Surrogate-model predictions

crystal; space group; case; method; result
monoclinic HfO2; -; Cu_i-H_i complex; ML-HSE06; binding energy (positive if they attract) (Fermi level at mid-gap) 0.02 eV
α-quartz SiO2; -; C in place of one Si atom next to a K atom occupying a Si site; ML-estimated HSE06; binding energy (positive if they attract) (C_Si(+1) + K_Si(+1) → C_Si–K_Si(+2)) 1.55 eV
HfZrO4; Pc; single H interstitial paired with the C interstitial at nearest-neighbour distance, an ordered alloy; surrogate HSE06; binding energy for all-neutral constituents 2.33 eV
SiGe, ordered as zinc blende (the real alloy is random); -; Al_Si substitutional defect next to Ga occupying one Si site; ML-predicted HSE06; binding energy (Fermi level at mid-gap) -0.31 eV